ML-r²SCAN+rVV10 gives FrRbPb2Br6 in C2221 (at 300 K) a κ_L at 100 nm grain size of 0.346 W/(m·K).
ML-r²SCAN+rVV10 gives LaMgAuTe3 in P21/m, #11 (at 300 K) a κ_L at 100 nm grain size of 0.68 W/(m·K).
ML-r2SCAN gives RbY3F10 in P63mc, #186 (at 300 K) a κ_L at 100 nm grain size of 1.59 W/(m·K).
ML-r2SCAN predicts that TbN in Fm-3m (at 300 K) has a κ_L at 100 nm grain size of 11.8 W/(m·K).